Estimated by a model fitted to DFT

ML-r2SCAN+rVV10 predicts that a film of tetragonal WSi₂ (001) on hexagonal Re (101̄0) has a work per unit area to separate the interface into two free surfaces of 4.97 J/m2.
ML-r2SCAN+rVV10 gives a film of tetragonal NbTe₄ (100) on hexagonal MoP (0001) a work per unit area to separate the interface into two free surfaces of 2.55 J/m2.
ML-r2SCAN+rVV10 gives a CuAu (101)/C-terminated Ti₃AlC (001) (antiperovskite type) stack (remark: this method has passed no lab check, and failed one on pairs that react) a reversible work per unit area to separate the interface into two free surfaces of 2.61 J/m2.
ML-r2SCAN+rVV10 gives Im-3m Ta(111) on I-42d CaGeN2(110) (remark: this method failed a lab check: work of separation) a work per unit area to separate the interface into two free surfaces of 3.47 J/m2.
ML-r2SCAN+rVV10 predicts that a film of trigonal Ta₂C (0001) on rhombohedral CrBr₃ (0001) (remark: this method failed a lab check: work of separation) has a work per unit area to separate the interface into two free surfaces of 0.76 J/m2.
ML-r2SCAN+rVV10 gives a film of bct In (101) on rhombohedral Bi₂Te₃ (0001) (remark: this method failed a lab check: work of separation) a work per unit area to separate the interface into two free surfaces of 0.42 J/m2.
ML-r2SCAN+rVV10 gives Fd-3m LaRh2(110) on P21/c Sr2B2O5(101) (remark: this method failed a lab check: work of separation) a work per unit area to separate the interface into two free surfaces of 1.31 J/m2.
ML-r2SCAN+rVV10 gives a film of hexagonal YB₂ (101̄1) on tetragonal Ba₄Sb₂O (001) (remark: this method failed a lab check: work of separation) a work per unit area to separate the interface into two free surfaces of 1.03 J/m2.
ML-r2SCAN+rVV10 predicts that a film of CrB-type NiB (110) on orthorhombic Ru₄Si₃ (001) has a work per unit area to separate the interface into two free surfaces of 4.17 J/m2.
ML-r2SCAN+rVV10 gives Fm-3m PbS(100) on C2/m Ga4GeO8(20-1) a work per unit area to separate the interface into two free surfaces of 0.4 J/m2.
ML-r2SCAN+rVV10 predicts that an Au (111)/CaO (001) (rock salt type) stack (remark: this method failed a lab check: a work of adhesion's change between two substrates) has a reversible work per unit area to separate the interface into two free surfaces of 0.83 J/m2.
ML-r2SCAN+rVV10 gives a film of monoclinic TiO (201̄) on rhombohedral Ca₂AsI (101̄4) (remark: this method failed a lab check: work of separation) a work per unit area to separate the interface into two free surfaces of 0.83 J/m2.